Properties predicted by machine learning for real and hypothetical materials

crystal, symmetry, theory, remark, predicted band-gap energy [eV]
Cd2GaNbO6, P3c1, ML-HSE06 hybrid DFT, -, 3.84
Ba2Br2Te, Pnma, ML-HSE06 hybrid DFT, -, 2.71
BaPm2Te4, I-42d, ML-G0W0 with spin-orbit coupling, 4f levels left out, 1.82
O6TeTiZn2, P21/c, ML-HSE06 hybrid DFT, -, 3.58
sulfur(VI) fluoride, R-3, ML-HSE06 hybrid DFT, -, 9.74
ZnGa2GeN4, Pmn21, ML-DD-RSH-CAM with spin-orbit coupling, -, 3.73
Si3H4, P3, ML-HSE06 hybrid DFT, -, 2.87
BBeNbO8P, R3m, ML-HSE06 hybrid DFT, -, 1.85
CoCu9Sb3PF, R3m, ML-HSE06 hybrid DFT, -, 0.00
LaNi2Pt, R-3m, ML-HSE06 hybrid DFT, -, 0.00
O4Zn2Zr, P4322, ML-HSE06 hybrid DFT, -, 4.56
BaCuSeF, P4/nmm, ML-HSE06 hybrid DFT, -, 2.56
KRhGeSeS3, R-3, ML-HSE06 hybrid DFT, -, 2.25
Fe5GaGeS16Zn5, P1, ML-HSE06 hybrid DFT, -, 1.95
LiO4RbSe, P21/c, ML-HSE06 hybrid DFT, -, 6.07
SSiTe2Y4, P2/m, ML-HSE06 hybrid DFT, -, 0.00